Predictions of a model fitted to DFT for materials that may not exist (not first-principles results).

* Fr3SbSe4 (010) surface (Pnma), from the bulk band edges: ML-hybrid DFT (HSE06) valence band maximum below the vacuum level 4.54 eV
* SrLaAlGeO6 (2-1-13) surface (R3), from the bulk band edges: ML-DFT (r2SCAN) valence band maximum below the vacuum level 6.81 eV
* Ba2CaMg15O18 (001) surface (C2/m), from the bulk band edges: ML-DFT (r2SCAN) valence band maximum below the vacuum level 3.22 eV
* H40Pd2C16NCl6O (111) surface (P21), from the bulk band edges: ML-r²SCAN+rVV10 valence band maximum below the vacuum level 5.61 eV
* Pr2O2Se (I4/mmm), (112) surface, from the bulk band edges: ML-hybrid DFT (HSE06) (remark: 4f levels left out) valence band maximum below the vacuum level 4.76 eV
* Ag3Yb(TeO4)3 (010) surface (Cc), from the bulk band edges: ML-DFT (r2SCAN) valence band maximum below the vacuum level 6.39 eV
* LaGaTe3 (001) surface (Cmcm), from the bulk band edges: ML-r²SCAN+rVV10 valence band maximum below the vacuum level 5.04 eV
* CaBe4CN2 (10-14) surface (R-3m), from the bulk band edges: ML-DFT (r2SCAN) valence band maximum below the vacuum level 2.87 eV
* MnGeF4 (001) surface (C2/c), from the bulk band edges: ML-r²SCAN+U valence band maximum below the vacuum level 6.40 eV
* AcScSb2S6 (10-14) surface (R-3m), from the bulk band edges: ML-hybrid DFT (HSE06) valence band maximum below the vacuum level 5.34 eV
* RbCuHfSe3 (010) surface (Cmcm), from the bulk band edges: ML-DFT (r2SCAN) valence band maximum below the vacuum level 1.86 eV
* Li8ScAl7Si8O32 (100) surface (Pnma), from the bulk band edges: ML-hybrid DFT (HSE06) valence band maximum below the vacuum level 8.37 eV
* PtSnTe (P213), (201) surface, from the bulk band edges: ML-DFT (r2SCAN) valence band maximum below the vacuum level 4.85 eV
* sodium hexafluorotitanate (101) surface (P42/mnm), from the bulk band edges: ML-hybrid DFT (HSE06) valence band maximum below the vacuum level 10.13 eV
* CdBeS2 (Pmc21), (010) surface, from the bulk band edges: ML-DFT (r2SCAN) valence band maximum below the vacuum level 6.18 eV
* TiSnAs2 (I-42d), (001) surface, from the bulk band edges: ML-r²SCAN+rVV10 valence band maximum below the vacuum level 5.00 eV
* Ag7TaS6 (Pc), (110) surface, from the bulk band edges: ML-r²SCAN+rVV10 valence band maximum below the vacuum level 5.82 eV
* GaSi3C3N (Amm2), (211) surface, from the bulk band edges: ML-hybrid DFT (HSE06) valence band maximum below the vacuum level 6.11 eV
* GdNb3O9 (201) surface (P21/m), from the bulk band edges: ML-hybrid DFT (HSE06) valence band maximum below the vacuum level 8.40 eV
* Sr3In4O9 (100) surface (P-1), from the bulk band edges: ML-hybrid DFT (HSE06) valence band maximum below the vacuum level 5.73 eV
* SrYCuS3 (101) surface (Pnma), from the bulk band edges: ML-DFT (r2SCAN) valence band maximum below the vacuum level 5.65 eV
* Ca2VWO6 (P21/c), (102) surface, from the bulk band edges: ML-hybrid DFT (HSE06) valence band maximum below the vacuum level 3.83 eV
* CuHgAuS2 (241) surface (Cmme), from the bulk band edges: ML-r²SCAN+rVV10 valence band maximum below the vacuum level 5.50 eV
* CH5B9Br5Cs (101) surface (P4/nmm), from the bulk band edges: ML-r²SCAN+rVV10 valence band maximum below the vacuum level 6.54 eV